Compound  Symmetry  Case  Functional  Remark  Result
PdSi on ZnS(110)  -  -  ML-r²SCAN  -  interfacial energy 1.07 J/m^2
In$_{0.4375}$Ga$_{0.5625}$As$_{0.625}$P$_{0.375}$/InP heterojunction, pseudomorphic on InP(001)  -  -  ML-HSE06 + spin-orbit coupling  this method failed a lab check  valence band offset of In$_{0.4375}$Ga$_{0.5625}$As$_{0.625}$P$_{0.375}$ with respect to InP 0.38 eV
amorphous SiO$_2$/HfO$_2$ interface modified by an oxide layer of 50 at.% Ta and 50 at.% Gd on a cation basis  -  -  ML-r²SCAN  a learned potential made the glass; this method failed a lab check; the HfO2 is largely crystalline  Vth change -0.210 V
Cu$_3$GeV$_4$O$_{16}$  P-1  -  ML-r²SCAN+U  -  predicted energy gap 0.37 eV
Fm-3m PbS(100) on P63mc CdSe(0001)A  -  -  ML-r²SCAN+rVV10 with HSE06 band edges  -  valence band offset of PbS with respect to CdSe 0.86 eV
Ba$_3$SbAs  Pnma  -  ML-r²SCAN+rVV10  -  incompressibility 27.2 GPa
Rh$_3$IrPt$_4$  C2/m  -  ML-GGA-PBEsol  -  formation energy per atom 0.00 eV atom⁻¹
IrO$_2$(110)/single-layer Bi$_2$Se$_3$ contact  -  -  ML-r²SCAN+rVV10 with HSE06 band edges  this method failed a lab check  φ$_{Bn}$ -0.23 eV
Zr3Ir2RhV3  P-62m  -  ML-r²SCAN  -  G-modulus 73 GPa
Mn$_3$Ag$_2$SbAs$_3$Se$_{15}$  C2/m  -  ML-r²SCAN+rVV10  without LO-TO splitting  top zone-centre optical mode 246 cm^-1
Si-Ti-O-N glass (cation ratio Si:Ti = 90:10, N/(N+O) = 0.14)  -  -  ML-r²SCAN  a learned potential made the glass  predicted bandgap energy with band tails included 2.45 eV
Sn$_2$Bi  P-1  -  ML-r²SCAN, quasi-harmonic to first order  -  direction-averaged linear expansion coefficient α$_L$(300 K) computed with the r2SCAN functional 18.0 ppm/°C
ordered In$_{0.5}$Ga$_{0.5}$N  I-42d  N-site C  ML-r²SCAN with HSE06 band edges  further charges may be stable  E(+/0) - E$_{VBM}$ 0.40 eV
Li on 4H-SiC(0001)  -  -  ML-r²SCAN with HSE06 band edges  this method failed a lab check  φ$_{Bn}$ 1.16 eV
BaGaAlO$_4$  C2  T = 300 K  ML-r²SCAN  -  κ$_{lat}$ without phonon-isotope scattering 1.90 W/m·K
Y2HfAl6In6Pd3  Cmmm  -  ML-r²SCAN  -  plasma energy ħω_p 3.87 eV
Na$_{10}$EuSn$_{14}$Te$_4$Pb$_2$  P-1  -  ML-GW (G₀W₀@HSE06)  -  predicted energy gap 0.81 eV
CrCu$_3$Ni$_9$Ir$_6$Rh  Cm  -  ML-r²SCAN  -  predicted energy gap 0.00 eV
ordered Mg$_{0.25}$Cd$_{0.75}$O  P-43m  Mg-site Ni  ML-r²SCAN with HSE06 band edges  further charges may be stable  E(+/0) - E$_{VBM}$ 1.57 eV
TiSb(PO$_4$)$_3$  R-3  neutral vacant O site, μ_O at the O-rich limit  ML-r²SCAN+U  -  E$_{form}$ 3.73 eV
GaSb(110) (F-43m)/AlInAs$_2$(001) (P-4m2) [zincblende (100)]  -  -  ML-r²SCAN+rVV10 with HSE06 band edges  -  valence band offset of GaSb with respect to AlInAs$_2$ 0.57 eV
LaNi on amorphous HfO2  -  -  ML-r²SCAN  a learned potential made the glass; this method failed a lab check  WF_eff 3.33 eV
Th$_3$ScO$_6$  R3  -  ML-r²SCAN  -  G-modulus 58 GPa
Zn$_5$Al$_{18}$O$_{32}$  R3m  -  ML-HSE  -  formation energy per atom -2.87 eV atom⁻¹
SnInAlO$_x$ glass (Sn:In:Al = 50:46:4)  -  -  ML-r²SCAN+rVV10  a learned potential made the glass  mass density (ρ) 6.63 g/cm³
Al$_7$In$_{21}$FeCo$_3$O$_{48}$  P6$_3$/mcm  -  ML-r²SCAN0  without LO-TO splitting  top zone-centre optical mode 837 cm^-1
CdSe(11-20) (P6$_3$mc) on a Nb$_3$Se$_4$(10-10) (P6$_3$/m) substrate  -  -  ML-r²SCAN+rVV10  this method failed a lab check  work of separation W$_{sep}$ 0.86 J/m^2
PbZrO$_3$/LaLuO$_3$ heterojunction, pseudomorphic on Ba$_{0.5}$Pb$_{0.5}$HfO$_3$(001)  -  -  an ML model of a dielectric-dependent hybrid + spin-orbit coupling  this method failed a lab check  conduction band offset of LaLuO$_3$ with respect to PbZrO$_3$ 2.89 eV
Sr$_2$FeAlO$_6$  Fm-3m  Fe–Al antisite pair, charge: 0  ML-r²SCAN  -  energy required to interchange two atoms on nearby lattice sites 0.82 eV
Ga–Ge–As–Se glass (17 at.% Ga, 33 at.% Ge, 31 at.% As and 19 at.% Se)  -  -  ML-r²SCAN  a learned potential made the glass  zero-frequency dielectric constant 19.2
La$_2$YTmS$_6$  R3m  -  ML-r²SCAN  without LO-TO splitting  top zone-centre optical mode 321 cm^-1
Li$_2$V$_2$Si$_5$O$_{13}$  P-1  -  ML-HSE  -  predicted energy gap 3.32 eV